Properties predicted by machine learning for known or invented materials

- ordered K0.5Na0.5BaSb (P63/mmc, hexagonal): ML-r2SCAN meta-GGA shear modulus μ 15.2 GPa
- BiMgK (Pnma, orthorhombic): ML-r2SCAN meta-GGA high-frequency dielectric constant ε_∞ (r2SCAN) 9.2
- Au2AgCuMg2Sc2(001) slab (P-4m2, tetragonal): ML-r2SCAN meta-GGA electron work function 3.97 eV
- Zn2Fe6B (Fm-3m, cubic): ML-r2SCAN meta-GGA ρ(300 K) 30.8 μΩ·cm
- single-layer WSi2N4 in contact with Ga(010): ML-r2SCAN+rVV10 with HSE06 band edges (remark: this method failed a lab check) Schottky barrier to the conduction band 1.43 eV
- PdNi4Zn3Sr2 (Pbam, orthorhombic): ML-r2SCAN meta-GGA estimated VBM–CBM gap 0.00 eV
- ScZr3BN3 (Pm-3m): ML-HSE06 hybrid DFT estimated VBM–CBM gap 0.00 eV
- InCo2Ge2(110) slab (P4/mbm, tetragonal): ML-r2SCAN meta-GGA electron work function 4.41 eV
- Mo9H13C3N4 (Pmm2, orthorhombic): ML-HSE06 hybrid DFT E_form -0.26 eV per atom
- ZnS0.375Se0.3125Te0.3125/GaAs interface, (001) orientation, at the in-plane lattice constant of InP: ML-HSE06+SOC (remark: this method failed a lab check) VBO (ZnS0.375Se0.3125Te0.3125 − GaAs) -0.60 eV
- amorphous silicon hafnium oxynitride (Si0.63Hf0.37O0.781N0.813): ML-r2SCAN meta-GGA (remark: a learned potential made the glass) static dielectric constant 11.7
- Ba5Mn2V4O18H2 (P-1, triclinic): ML-r2SCAN+U CBM effective mass 14.3 m0
- MoTi15C16 (Im-3m, cubic): ML-r2SCAN meta-GGA B_0 273 GPa
- Pd2Ag3RaBa4 (P4/mmm, tetragonal): ML-r2SCAN meta-GGA shear modulus μ 12.4 GPa
- ordered AlSe0.75S0.25 (P63mc, hexagonal), neutral Se vacancy, Se-rich: ML-r2SCAN+rVV10 defect formation energy 3.66 eV
- solid solution of fluorine in titanium at a temperature of 900 K: ML-r2SCAN meta-GGA Gibbs free energy of grain boundary segregation -0.15 eV
- a-Ga–Si–As–Sb (10 at.% Ga, 14 at.% Si, 18 at.% As and 58 at.% Sb): ML-r2SCAN+D3 (remark: a learned potential made the glass) formation energy per atom -0.06 eV per atom
- β-Al0.75Ga1.25O3/β-In0.5Ga1.5O3 interface, (010) orientation, at the in-plane lattice constant of β-In0.25Ga1.75O3: an ML model of a dielectric-dependent hybrid+SOC (remark: this method failed a lab check) CBO (β-In0.5Ga1.5O3 − β-Al0.75Ga1.25O3) -1.13 eV
- Li2AgY3Se6 (F222): ML-r2SCAN meta-GGA high-frequency dielectric constant ε_∞ (r2SCAN) 6.65
- ordered Ga0.875In0.125As (F-43m, cubic), Ga interstitial: ML-HSE06 hybrid DFT (remark: further charges may be stable) (+1/0) level relative to the valence band maximum 1.07 eV
- ordered In0.5Ga0.125Al0.375TeI0.5Br0.5 (P3m1, trigonal): ML-r2SCAN+rVV10 shear modulus μ 9.9 GPa
- InAgSO (P222), Sr on Ag's site: ML-r2SCAN with HSE06 band edges (remark: further charges may be stable) (+1/0) level relative to the valence band maximum 1.00 eV
- single-layer α-In2Se3 (tetrahedral In down) in contact with Sn(100): ML-r2SCAN+rVV10 with HSE06 band edges (remark: this method failed a lab check) Schottky barrier to the conduction band 0.28 eV
- Zr3Si2–GaN(0001) interface: ML-r2SCAN meta-GGA interfacial energy 0.04 J/m^2